Machine-learning estimates, not calculations

| compound | method | interfacial work of separation [J m⁻²] |
|---|---|---|
| Mn₅Ge₃(10-10)/Ti(0001) | ML-estimated r2SCAN+rVV10 | 3.9 |
| Ta₂C(01-11)/MnIr(112) | ML-estimated r2SCAN+rVV10 | 4 |
| PtP₂(110)/BiInO₃(100) | ML-estimated r2SCAN+rVV10 | 1.4 |
| Fdd2 Y3Ge5(010) on Pm-3m ScPd3(100) | ML-estimated r2SCAN+rVV10 | 2.9 |
| F-43m ZnSe(100) on Pa-3 SrN2O6(100) | ML-estimated r2SCAN+rVV10 | 0.3 |
| Cmcm SrSn(111) on Pm-3m BaNbO3(100) | ML-estimated r2SCAN+rVV10 | 1.3 |
| TiC(100)/Ti₄O₅(001) | ML-estimated r2SCAN+rVV10 | 2.3 |
| LaRu₂(111)/ZrB₁₂(111) | ML-estimated r2SCAN+rVV10 | 4.9 |